tetragonal AgNaHgGeSe4 (I4/mmm) (at 300 K) was studied in ML-r²SCAN+rVV10, where its heat-capacity-weighted anharmonic phonon linewidth as a percentage of frequency equals 7.90.
Within ML-r²SCAN, orthorhombic Bi2TiO5 (bismuth titanium oxide) (Pnma) (at 300 K) is found to have a heat-capacity-weighted anharmonic phonon linewidth as a percentage of frequency of 5.73.